Estimates for ideal, clean interfaces

With surrogate r²SCAN+rVV10, we obtain for Ni(001) on a ζ-Fe2N-type Mo$_{2}$C(110) substrate (remark: this method has passed no lab check, and failed one on pairs that react) a work of interfacial separation per unit area of 4.2 J/m2.
Calculations on BaPdS$_{2}$(110) [Cmcm] with a CoSi$_{2}$(111) [Fm$\bar{3}$m] overlayer with surrogate r²SCAN+rVV10 (remark: this method failed a lab check: work of separation) yield an interface separation energy of 0.8 J/m2.
With surrogate r²SCAN+rVV10, we obtain for Nb(110) on a B-type pentoxide-type Ta$_{2}$O$_{5}$(110) substrate (remark: this method failed a lab check: a work of adhesion's change between two substrates) a work of interfacial separation per unit area of 2 J/m2.
Calculations on MoSe$_{2}$(0001) [P6$_{3}$/mmc] with a MoP$_{2}$(111) [Cmc2$_{1}$] overlayer with surrogate r²SCAN+rVV10 (remark: this method failed a lab check: work of separation) yield an interface separation energy of 0.4 J/m2.
With surrogate r²SCAN+rVV10, we obtain for P4/mbm RbAlF4(111) on I4/mmm Ba2ZrS4(001) an interface separation energy of 0.5 J/m2.
With surrogate r²SCAN+rVV10, we obtain for Li(110) [Im$\bar{3}$m] with a NbIr$_{3}$(110) [Pm$\bar{3}$m] overlayer an interface separation energy of 3.3 J/m2.
Calculations on Sc$_{2}$Se$_{3}$(001) [Fddd] with a SrN$_{2}$O$_{6}$(110) [Pa$\bar{3}$] overlayer with surrogate r²SCAN+rVV10 yield an interface separation energy of 0.6 J/m2.
Calculations on AgInSe$_{2}$(110) [I$\bar{4}$2d] with a ZrC(100) [Fm$\bar{3}$m] overlayer with surrogate r²SCAN+rVV10 (remark: this method failed a lab check: work of separation) yield an interface separation energy of 0.9 J/m2.
With surrogate r²SCAN+rVV10, we obtain for Fdd2 Y3Ge5(001) on I41/a BaWO4(001) (remark: this method failed a lab check: work of separation) an interface separation energy of 0.7 J/m2.
Calculations on Fm-3m NaBr(110) on Pa-3 PtP2(110) with surrogate r²SCAN+rVV10 yield an interface separation energy of 0.6 J/m2.
Calculations on Pm-3m BaNbO3(100) on P-421m BaS3(100) with surrogate r²SCAN+rVV10 (remark: this method failed a lab check: work of separation) yield an interface separation energy of 1.5 J/m2.
Calculations on NaInS$_{2}$(10$\bar{1}$1) [R$\bar{3}$m] with a Be(0001) [P6$_{3}$/mmc] overlayer with surrogate r²SCAN+rVV10 (remark: this method failed a lab check: work of separation) yield an interface separation energy of 0.5 J/m2.
With surrogate r²SCAN+rVV10, we obtain for Zr(10$\bar{1}$0) [P6$_{3}$/mmc] with an In(110) [I4/mmm] overlayer an interface separation energy of 2.5 J/m2.
Calculations on MgF$_{2}$(110) [P4$_{2}$/mnm] with a CdSe(110) [F$\bar{4}$3m] overlayer with surrogate r²SCAN+rVV10 yield an interface separation energy of 0.3 J/m2.
Calculations on CaMoO$_{4}$(101) [I4$_{1}$/a] with a Lu(10$\bar{1}$1) [P6$_{3}$/mmc] overlayer with surrogate r²SCAN+rVV10 (remark: this method failed a lab check: work of separation) yield an interface separation energy of 2.6 J/m2.
With surrogate r²SCAN+rVV10, we obtain for CoPt(001) [P4/mmm] with a Cr$_{2}$AlC(0001) [P6$_{3}$/mmc] overlayer an interface separation energy of 5.7 J/m2.